Estimates for ideal, clean interfaces

At the surrogate r2SCAN+rVV10 level, HfC(100) on top of CoPt(100) shows a work of separation of 2.9 J/m².

At the surrogate r2SCAN+rVV10 level, SmRh(100) on top of OsAs<sub>2</sub>(101) (remark: this method failed a lab check: work of separation) shows a work of separation of 3.35 J/m².

At the surrogate r2SCAN+rVV10 level, YAg(111) on top of LaNbO<sub>4</sub>(010) (remark: this method failed a lab check: work of separation) shows a work of separation of 1.33 J/m².

At the surrogate r2SCAN+rVV10 level, WSi<sub>2</sub>(110) on top of NaYS<sub>2</sub>(10-14) (remark: this method failed a lab check: work of separation) shows a work of separation of 1.15 J/m².

According to surrogate r2SCAN+rVV10, Cu<sub>3</sub>Ge(100) on top of YGe<sub>3</sub>(010) has a work of separation of 2.28 J/m².

At the surrogate r2SCAN+rVV10 level, MgSiAs<sub>2</sub>(001) on top of BiSe<sub>2</sub>(100) shows a work of separation of 1.25 J/m².

According to surrogate r2SCAN+rVV10, Cmcm ScSi(111) on P63/mmc Mg(10-10) has a work of separation of 1.58 J/m².

According to surrogate r2SCAN+rVV10, PtCoO<sub>2</sub>(01-12) on top of TlInSe<sub>2</sub>(211) (remark: this method failed a lab check: work of separation) has a work of separation of 0.98 J/m².